Sc₂O₃ (Ia3̄, no. 206), migration of the Sc vacancy, ion charge: 3, path: the easiest
functional: ML-r²SCAN on a learned potential's paths
migration energy barrier: 2.3 eV

Hf₂TaVGe₂ (Immm, no. 71), migration of the Hf vacancy, path: the easiest
functional: ML-r²SCAN on a learned potential's paths
migration energy barrier: 2.1 eV

Y₄Ti₃PbO₁₃ (P2₁, no. 4), migration of the O vacancy, ion charge: -2, path: the easiest
functional: ML-r²SCAN on a learned potential's paths
migration energy barrier: 0.6 eV

Ac₂Co₂O₃Se₂ (I4/mmm, no. 139), migration of the Se vacancy, ion charge: 2, path: the easiest
functional: ML-HSE06 on a learned potential's paths
migration energy barrier: 1.3 eV

ZnAlSbTe (Cc, no. 9), migration of the Al vacancy, ion charge: 2, path: the easiest
functional: ML-HSE06 on a learned potential's paths
migration energy barrier: 1.4 eV

PbBi₂O₆ (P3̄1m, no. 162), O interstitial migration, path: the easiest
functional: ML-r²SCAN on a learned potential's paths
migration energy barrier: 1.3 eV

GeB₃ (P4̄m2, no. 115), migration of the B vacancy, path: the easiest
functional: ML-HSE06 on a learned potential's paths
migration energy barrier: 1.6 eV

Ruddlesden-Popper Ba₂ZrS₄, migration of the S vacancy, ion charge: -2, path: the easiest
functional: ML-HSE06 on a learned potential's paths
migration energy barrier: 0.7 eV

ZnSe (P63mc), Zn migration by the interstitial mechanism, charge: 2, path: the easiest
functional: ML-HSE06 on a learned potential's paths
migration energy barrier: 0.5 eV

SiZrO₄ (P4̄m2, no. 115), migration of the O vacancy, ion charge: -2, path: the easiest
functional: ML-HSE06 on a learned potential's paths
migration energy barrier: 0.9 eV

PtSc₂O₄ (Cmcm, no. 63), O interstitial migration, ion charge: -2, path: the easiest
functional: ML-HSE06 on a learned potential's paths
migration energy barrier: 0.9 eV

CaY2O4 (Pnma), O migration by the vacancy mechanism, charge: -2, path: the easiest
functional: ML-HSE06 on a learned potential's paths
migration energy barrier: 0.5 eV

Sr₅Sb₃F (I4/mcm, no. 140), Sr interstitial migration, ion charge: 2, path: the easiest
functional: ML-r²SCAN+rVV10 on a learned potential's paths
migration energy barrier: 0.2 eV

BaGa₂O₄ (Fd3̄m, no. 227), migration of the Ba vacancy, ion charge: 2, path: the easiest
functional: ML-HSE06 on a learned potential's paths
migration energy barrier: 0.7 eV

PbTh3O8 (I-43m), Th migration by the vacancy mechanism, charge: 2, path: the easiest
functional: ML-r²SCAN on a learned potential's paths
migration energy barrier: 2.9 eV

ordered In₀.₂₅Al₀.₇₅Sb (P4̄3m, no. 215), Al interstitial migration, ion charge: 3, path: the easiest
functional: ML-HSE06 on a learned potential's paths
migration energy barrier: 1.0 eV

CuCrO₄ (Imma, no. 74), migration of the O vacancy, ion charge: -2, path: the easiest
functional: ML-r²SCAN on a learned potential's paths
migration energy barrier: 0.7 eV

In₃NbO₇ (C222₁, no. 20), migration of the In vacancy, ion charge: 3, path: the easiest
functional: ML-r²SCAN on a learned potential's paths
migration energy barrier: 1.7 eV

In₂SiF₆ (Fmmm, no. 69), F interstitial migration, ion charge: -1, path: the easiest
functional: ML-r²SCAN+rVV10 on a learned potential's paths
migration energy barrier: 0.3 eV

Y₂Hf₂N₃ (C2/m, no. 12), migration of the N vacancy, path: the easiest
functional: ML-r²SCAN on a learned potential's paths
migration energy barrier: 3.0 eV

ordered Hf₀.₅Ti₀.₅O₂ (P4̄m2, no. 115), migration of the O vacancy, ion charge: -2, path: the easiest
functional: ML-HSE06 on a learned potential's paths
migration energy barrier: 0.5 eV

Al₆ON₃ (C2/m, no. 12), Al interstitial migration, path: the easiest
functional: ML-r²SCAN on a learned potential's paths
migration energy barrier: 1.0 eV

K10Sn(PO4)4 (P1), K migration by the vacancy mechanism, charge: 1, path: the easiest
functional: ML-r²SCAN on a learned potential's paths
migration energy barrier: 0.6 eV